crystalline Hf3TiC4 gate on a-HfO2, interfacial oxygen 7 nm⁻²
functional: ML-DFT-r2SCAN
remark: a learned potential made the glass
unrelaxed work of separation: 2.79 J/m²

ScSn4In (#216), Sn_In + In_Sn antisite pair, charge: 0
functional: ML-DFT-r2SCAN
energy to exchange two nearby atoms: -0.03 eV

zircon-type TiSiO4, nitrogen substitutional on oxygen (N_O)
functional: ML-PBE0
remark: further charges may be stable
transition level above valence band (0/-1): 2.27 eV

amorphous Y77Ni23 oxynitride with 64% N
functional: ML-DFT-r2SCAN
remark: a learned potential made the glass
static dielectric constant: 21.1

Mg4SnSe5 (100) (#79), from the bulk band edges
functional: ML-DFT-HSE06
ionization potential: 4.54 eV

Rb2GeBr2F4 (#139)
functional: ML-r2SCAN+rVV10
mean electron mass: 0.57 electron masses

Mg3Al2Ga4C6 (#143)
functional: ML-DFT-r2SCAN
hole mass: 0.78 m_e

VRh deposited on 6H-SiC(0001)
functional: ML-DFT-r2SCAN
interface energy: 0.57 J/m²

La(001) on top of ZrC(110)
functional: ML-r2SCAN+rVV10
remark: this method failed a lab check
work of separation: 3.43 J/m²

GaSb/AlAs0.4375Sb0.5625 on InP(001)
functional: ML-HSE06 + spin-orbit coupling
remark: this method failed a lab check
electron barrier from the first layer into the second: -0.04 eV

Ce3TiN4 (#65)
functional: ML-DFT-r2SCAN
energy of formation: -1.66 eV per atom

Ca8Cu3NiB12 (#6)
functional: ML-DFT-r2SCAN
resistivity at 300 K: 46.3 μΩ cm

ScB2(10-11) deposited on ScAl3N4(010) [wurtzite (11-20)]
functional: ML-r2SCAN+rVV10 with HSE06 band edges
remark: this method failed a lab check
electron barrier: 1.93 eV

Sc2WB5 (Cmcm), (110) surface
functional: ML-DFT-r2SCAN
work function: 3.89 eV

BaHfxTi1−xO3 (x = 0.5)/CaSnO3 heterojunction, pseudomorphic on PbSnO3(001)
functional: an ML model of a dielectric-dependent hybrid + spin-orbit coupling
remark: this method failed a lab check
hole barrier from the first layer into the second: 0.58 eV

Na2SiZn3O6 (#157)
functional: ML-DFT-r2SCAN
electronic permittivity by r2SCAN: 3.04

Sc7AlCl12 (#146), T = 300 K
functional: ML-DFT-r2SCAN
isotopically pure lattice thermal conductivity: 1.96 W/(m K)

Ta2Co deposited on InGaP2(110)
functional: ML-r2SCAN with HSE06 band edges
remark: this method failed a lab check
electron barrier: 0.81 eV

(NO)(BF4) (#81)
functional: ML-DFT-r2SCAN
static permittivity: 4.29

TiGe2 on β-Ga2O3(-201)
functional: ML-r2SCAN with HSE06 band edges
remark: this method failed a lab check
electron barrier: -0.09 eV

VTa2O7 (#2)
functional: ML-r2SCAN+U+rVV10
estimated band gap: 1.11 eV

ScPt on AlGaSb2(110)
functional: ML-DFT-r2SCAN
interface energy: 0.36 J/m²

EuPdTl2 (131) (#63)
functional: ML-DFT-r2SCAN
work function: 3.54 eV

Al5As3O3 (132) (#25)
functional: ML-r2SCAN+rVV10
surface energy: 0.97 J/m²

NaBr(100) deposited on Cu2SnS3(010)
functional: ML-r2SCAN+rVV10
remark: this method failed a lab check
work of separation: 0.30 J/m²

FeSn deposited on SiGe(110)
functional: ML-r2SCAN with HSE06 band edges
remark: this method failed a lab check
electron barrier: 0.64 eV

Zn(SnO)2(PO4)2 (#2)
functional: ML-r2SCAN+U and HSE06
static permittivity: 8.7

Pd7Al5 (#12)
functional: ML-DFT-r2SCAN
energy of formation: -0.83 eV per atom

SmPd3O4 (Pm-3n)
functional: ML-DFT-PBEsol
bulk modulus: 192 GPa

Al3Sc(111) on top of WO3(001)
functional: ML-r2SCAN+rVV10 with HSE06 band edges
electron barrier: -0.01 eV

Sr3ThCu2 (#26)
functional: ML-DFT-r2SCAN
energy of formation: 0.04 eV per atom

RuTa gate on a-ZrO2, interfacial oxygen 7 nm⁻²
functional: ML-DFT-r2SCAN
remark: a learned potential made the glass
unrelaxed work of separation: 3.04 J/m²